Properties predicted by machine learning:

crystal	space group	method	result
Sr2ScMnPO7	P212121	ML-DFT-r2SCAN	vibrational free energy at 298 K 40 meV atom⁻¹
Zr6Mo7Al16	Fm-3m	ML-DFT-r2SCAN	predicted band gap with SOC 0.00 eV